Estimated by a model fitted to DFT

[ML-HSE06] β-Ga2O3, 1NN complex of the O_i defect with N on the O sublattice (remark: shallow levels aren't counted): energy of the +2/+1 transition below the conduction band bottom = 2.35 eV
[ML-predicted HSE06] HfO2 [Pca21], Mg occupying one Hf site adjacent to substitutional B on the Hf site (remark: shallow levels aren't counted): 0/-1 ionization level above the VBM = 1.29 eV
[surrogate HSE06] wurtzite AlN, complex of substitutional Ti on the Al site and Sn at a site normally held by Al at nearest-neighbour separation (remark: shallow levels aren't counted): position of the -1/-2 level above the VBM = 5.42 eV
[ML-estimated HSE06] bixbyite In2O3, P atom at an interstitial site carrying total charge +3: long-range migration barrier = 1.66 eV
[estimated HSE06] 4H-SiC, extra F atom between lattice sites in the first coordination shell of substitutional Bi on the C site: stabilization energy of the pair in Bi_C(-1) + F_i(-1) → Bi_C–F_i(-2) = 0.32 eV
[ML-predicted HSE06] hexagonal La2O3, B substituting for La paired with Y replacing a La atom: binding energy (positive if they attract) (B_La(0) + Y_La(0) → B_La–Y_La(0)) = 0.22 eV
[ML-estimated HSE06] alpha-quartz SiO2 [P3221], Li at a site normally held by Si next to an extra Cu atom between lattice sites: reaction energy gain for Li_Si(+1) + Cu_i(+1) → Li_Si–Cu_i(+2) = 2.02 eV
[ML-estimated HSE06] alpha-GaN, one Ga atom in an interstitial position immediately neighbouring an extra Li atom between lattice sites (remark: shallow levels aren't counted): transition level above valence band (+2/0) = 2.95 eV
[surrogate HSE06] 2H-WSe2, Ta at a site normally held by W and the C-on-Se substitution on neighbouring sites (remark: shallow levels aren't counted): ε(-1/-2) referenced to the valence band edge = 1.09 eV
[ML-estimated HSE06] MgO [Fm-3m], nearest-neighbour pair of N at an interstitial site and the C-on-Mg substitution: binding energy of the +3 complex = 1.42 eV
[ML-HSE06] cubic Sc2O3, substitutional Cl on the O sublattice next to a H_i interstitial: complex binding energy with E_F at the conduction band's bottom = 0.08 eV
[surrogate HSE06] SiGe, ordered as zinc blende (the real alloy is random), complex of a beryllium atom occupying a germanium site and oxygen in place of one silicon atom: binding energy when E_F lies at mid-gap = 1.51 eV